formula, symmetry, case, method, remark, result
Ta3Mo3Au2, R32, (10-10) surface, ML-r²SCAN, -, surface energy σ 2.61 J m-2
Ca2Zn7, #166, -, ML-r²SCAN, -, bulk modulus K 64 GPa
ordered Ca0.8Sr0.2O, #87, -, ML-r²SCAN, -, bulk modulus K 110 GPa
MoIr contact on AlN(000-1), -, -, ML-r²SCAN, -, interfacial energy per unit area (γ_int) 2.72 J m-2
Ho3Co4Si12, #64, -, ML-r²SCAN, 4f levels left out, predicted VBM–CBM gap 0.00 eV
Be contact on CdS(0001), -, -, ML-r²SCAN, -, interfacial energy per unit area (γ_int) 0.85 J m-2
amorphous Si35Sc34Al31 oxide, -, -, an ML model of a learned potential, -, mass density 2.92 g/cc
Cr3PtB3, Cmcm, -, ML-r²SCAN, without LO-TO splitting, maximum zone-center phonon frequency (no LO-TO splitting) 791 cm^-1
B0.49Ta0.26Si0.25O1.885 glass, -, -, ML-r²SCAN+rVV10, a learned potential made the glass, formation energy -2.76 eV/atom
YOF, R-3m, F vacancy, ML-r²SCAN with HSE06 band edges, further charges may be stable, acceptor ionization energy (0/-1) 5.73 eV
Te0.74La0.26O1.87 glass, -, -, ML-HSE, a learned potential made the glass, predicted bandgap with tail states 3.72 eV
bilayer NbF4, -, -, ML-r²SCAN+rVV10, this method failed a lab check, separation work 0.428 J m-2
Si0.64La0.2Al0.16O1.82 glass, -, -, ML-HSE, a learned potential made the glass, predicted bandgap with tail states 5.73 eV
sulphur (S), #152, "neutral single vacancy, at the S-rich extreme", ML-r²SCAN+rVV10, -, E_f 0.85 eV
NaHo2ScSi3H2O12, #62, -, ML-r²SCAN, -, "lattice contribution to the thermal conductivity at 300 K (directional average, single isotope per element, r2SCAN + BTE) 2.83 W/m-K"
tin(IV) nitride (Sn3N4), #227, -, ML-r²SCAN, -, εs 15.3